Estimated by a model fitted to DFT

Cmcm FeAl6(100) on P-4m2 InGaSb2(100) [zincblende (110)] was studied in ML-r2SCAN+rVV10 (remark: this method failed a lab check: work of separation), where its work of interfacial separation equals 1.25 J/m2.

P6$_3$/mmc RhTe(10-10) deposited on C2/m HgCdO$_2$(100) was studied in ML-r2SCAN+rVV10 (remark: this method failed a lab check: work of separation), where its work of interfacial separation equals 0.45 J/m2.